Output of a DFT surrogate for real and hypothetical materials (not simulated directly).

1. SbNbO5 [No. 62], Sb–Nb exchange defect, charge: 0: ML-r2SCAN meta-GGA formation energy of a pair of neighbouring anti-site defects 0.3 eV
2. barium trisulfide [No. 113], hydrogen interstitial (H_{i}): ML-HSE06 hybrid DFT (remark: further charges may be stable) (0/−) acceptor level above the valence band 1.1 eV
3. SrZnF4 [I41/a], at 300 K: ML-r2SCAN meta-GGA phonon thermal conductivity of the isotopically pure crystal 1.7 W/(m·K)
4. Na2InIrS4 [No. 166], iron atom occupying a sodium lattice site (Fe_{Na}): ML-DD-RSH-CAM (remark: further charges may be stable) (+/0) donor level above the valence band 1.9 eV
5. ordered Mg0.2Hg0.4Zn0.4Te [No. 119], nitrogen interstitial (N_{i}): an ML model of the study of a defect (r²SCAN+rVV10, against HSE06's band edges) (remark: further charges may be stable) defect formation enthalpy at mid-gap E_F under the growth conditions most favourable to the defect 3.8 eV
6. CuPd (110) in contact with Y2Si2O7 (111): ML-r²SCAN+rVV10 (remark: this method failed a lab check) work of interfacial separation per unit area 1.0 J/m²
7. Sc (0001) in contact with AlF3 (10−10): ML-r²SCAN+rVV10 (remark: this method failed a lab check) work of interfacial separation per unit area 1.6 J/m²
8. LiPr2OsO6 [P21/c]: ML-r2SCAN meta-GGA m_h* 4 mₑ
9. HfAg2GeF12 [No. 2], for T = 300 K: ML-r2SCAN meta-GGA phonon thermal conductivity of the isotopically pure crystal 1.3 W/(m·K)
10. cesium aluminate [No. 227]: ML-r2SCAN meta-GGA CBM effective mass 0.4 mₑ
11. Sr2LiPd3 [No. 166], (0001) face: ML-r2SCAN meta-GGA vacuum work function 2.3 eV
12. Ni(NO3)2 [Pmn21]: ML-r²SCAN+U and HSE06 static ε_r 4.6
13. Hf (0001) in contact with MgO (001): ML-r²SCAN+rVV10 (remark: this method failed a lab check) work of interfacial separation per unit area 1.1 J/m²
14. ordered Mg0.5Zn0.5Te [No. 122], aluminum atom occupying a magnesium lattice site (Al_{Mg}): an ML model of the study of a defect (r²SCAN, against HSE06's band edges, with one trapped carrier's self-interaction removed) (remark: further charges may be stable) defect formation enthalpy at mid-gap E_F under the growth conditions most favourable to the defect 0.2 eV
15. Tb on CdSe(10-10): ML-r2SCAN meta-GGA interfacial energy -3.1 J/m²
16. SrCdTi2O6 [No. 15], neutral vacancy on the oxygen sublattice (V_{O}), O-rich conditions: ML-r²SCAN+U E_f 5.0 eV